Machine-learning estimates, not calculations

According to ML-HSE06, lutetium substituting for hafnium paired with a nitrogen interstitial in monoclinic HfO2 (space group P21/c) (remark: shallow levels aren't counted) has a CBM-referenced depth of ε(0/-1) of 2.86 eV.